# Surrogate-model predictions for possibly hypothetical materials (not simulated directly)

- BaSc3CrCo16P11 (No. 8): ML-r2SCAN meta-GGA bulk modulus 172 GPa
- Gd2Ge2O7 (gadolinium pyrogermanate) (No. 92): ML-r2SCAN meta-GGA bulk modulus 136 GPa